| Crystal | Symmetry | System | Theory | Remark | Result |
|---|---|---|---|---|---|
| Cd4 Ge1 Ir3 Pd2 Sc4 | P-3m1 | - | ML-r²SCAN | - | interband ε2 (5 eV) 9.5 |
| Ca3BiN | Pm-3m | S on N's site | ML-r²SCAN with HSE06 band edges | further charges may be stable | transition level below conduction band (+1/0) 0.00 eV |